Machine-learning estimates, not calculations

surrogate HSE06 gives the nearest-neighbour pair of Al occupying one Hf site and the Li_i defect in polar orthorhombic HfO2 a binding energy of the pair in charge state +1 of 0.6 eV.
surrogate HSE06 gives Zn on the C sublattice next to Mg substituting for C in 4H-SiC (space group P63mc) an energy lowering upon pairing, Mg_C(-1) + Zn_C(-1) → Mg_C–Zn_C(-2) of 0.92 eV.
ML-estimated HSE06 gives N occupying one O site with Sn at a site normally held by Y as its nearest neighbour in bixbyite Y2O3 an energy released by the reaction N_O(+2) + Sn_Y(+1) → N_O–Sn_Y(+3) of 0.37 eV.
ML-predicted HSE06 predicts that sodium at an aluminum site paired with a hydrogen interstitial in theta-Al2O3 (space group C2/m) has a binding energy (attraction positive) for Na_Al(-2) + H_i(+1) → Na_Al–H_i(-1) of 1.84 eV.
ML-estimated HSE06 gives selenium in place of one arsenic atom paired with a missing gallium atom in zinc-blende GaAs a neutral complex dissociation energy of 2.01 eV.
surrogate HSE06 predicts that N on O's site next to Re on Si's site in quartz (SiO2) (space group P3221) has a binding energy (positive if they attract) (between neutral defects) of 3.04 eV.
ML-estimated HSE06 gives Ru on Si's site next to interstitial O in zinc-blende SiGe (an ordered alloy) a reaction energy gain for Ru_Si(+1) + O_i(0) → Ru_Si–O_i(+1) of 0.33 eV.
ML-estimated HSE06 hybrid DFT gives the complex formed by a Mg-for-Al substitution and a vanadium interstitial defect in wurtzite aluminum nitride (space group P63mc) a binding energy (positive if they attract) (Fermi level at mid-gap) of 1.42 eV.
estimated HSE06 gives Se at a site normally held by Si and the H_i defect on neighbouring sites in silicon a binding energy with pair and constituents neutral of 1.68 eV.
surrogate HSE06 gives a complex of the Se-on-N substitution and Nb substituting for Si at nearest-neighbour separation in β-Si3N4 a binding energy of the pair in charge state 0 of 1.57 eV.
estimated HSE06 gives substitutional aluminum on the zirconium sublattice paired with antimony in place of one zirconium atom in monoclinic ZrO2 (space group P21/c) a binding energy at E_F = mid-gap of 0.41 eV.
ML-predicted HSE06 predicts that substitutional N on the O sublattice paired with an extra, interstitial Fe atom in HfZrO4 (space group Pc) (an ordered alloy) has an energy lowering upon pairing, N_O(-1) + Fe_i(0) → N_O–Fe_i(-1) of 0.28 eV.
ML-estimated HSE06 gives Hf on Ga's site next to interstitial Cl in wurtzite GaN (space group P63mc) an energy lowering upon pairing, Hf_Ga(+1) + Cl_i(+1) → Hf_Ga–Cl_i(+2) of -0.13 eV.
surrogate HSE06 predicts that a H_i interstitial beside a fluorine atom occupying an antimony site in zinc-blende GaSb has a binding energy (attraction positive) for F_Sb(0) + H_i(+1) → F_Sb–H_i(+1) of 1.61 eV.
surrogate HSE06 predicts that Zn on In's site next to interstitial Li in bixbyite In2O3 (space group Ia-3) has a charge-conserving binding energy for Zn_In(-1) + Li_i(+1) → Zn_In–Li_i(0) of 0.78 eV.
ML-estimated HSE06 gives the first-neighbour pair formed by the In_Ga substitutional defect and one Y atom in place of a host Ga atom in β-Ga2O3 a neutral complex dissociation energy of -0.02 eV.
ML-predicted HSE06 gives Sr substituting for In directly beside one Zr atom in place of a host In atom in ZB InP a binding energy, neutral complex from neutral partners of 1.69 eV.
estimated HSE06 predicts that a complex of Mo substituting for W and a Nb_W substitution in bulk 2H-WS2 has a binding energy with the Fermi level at mid-gap of -0.17 eV.
estimated HSE06 gives Re on Ge's site next to a vacancy of Ge in diamond-cubic Ge a fixed-charge binding energy for Re_Ge(+1) + v_Ge(-2) → Re_Ge–v_Ge(-1) of 2.77 eV.